A machine-learned model estimated all of the following values to approximate the stated functional; they are not calculations or measurements. Some random noise has been added.

Q: What is the ML-estimated HSE06 hybrid DFT neutral-state binding energy for an added Ta atom on top of the layer and the Fe adatom side by side in single-layer WS2? A: about 3.13 eV.
At the ML-estimated r2SCAN meta-GGA level, the interface segregation energy (lowest-energy interface site minus semiconductor bulk site) for one As atom in place of a host Si atom at the junction of WSi2 and SiGe(110) (remark: an idealized interface) is about -1.0 eV.
In the ML-estimated HSE06 hybrid DFT description of α-germanium containing an extra Ru atom between lattice sites attached to a monovacancy with three Se substituted in its first shell, the sequential binding energy (energy with which the preformed neutral cluster holds one further neutral interstitial) is 1.4 eV.
We report the ML-estimated HSE06 hybrid DFT binding energy (positive if they attract) (between neutral defects) for Ga_{Ge}-Scᵢ in zinc-blende Si₀.₅Ge₀.₅ (chemically ordered alloy) as 2.4 eV.
For a system consisting of Ir(001) on Na2O(111) with F at 6.7 atoms per nm² trapped beneath the film (remark: not checked against measurements), the ML-estimated r2SCAN meta-GGA interfacial work of separation (both surfaces relaxed, impurity retained by the one that binds it more strongly) is 0.72 J/m².
The entry for a film of Au(111) on Mo-ended Mo3Si(001) with 0.50 ML of Cl at the interface (remark: this method has passed no lab check, and failed one on pairs that react) records the ML-estimated r²SCAN+rVV10 work of adhesion (energy per area to part the interface into relaxed surfaces, leaving the impurity where the energy is lower) as 0.41 J/m².
If you need the E_bind (neutral defects, positive means attraction) for the Mn–Br complex (Mnᵢ–Br(O)) in theta-Al₂O₃, ML-estimated HSE06 hybrid DFT gives about -1.1 eV.
Based on ML-estimated r2SCAN meta-GGA, the interface segregation energy (referenced to the dopant inside the semiconductor, negative if the best interface site attracts it) for an extra Cl atom between lattice sites sitting between the NiAs film and the SiGe(001) surface (remark: an idealized interface) is estimated at about -3.3 eV.
The ML-estimated HSE06 hybrid DFT functional places the complex binding energy (isolated defects minus complex) for neutral pair from neutral constituents for B on the Ga site next to a F interstitial in GaAs at 0.72 eV.
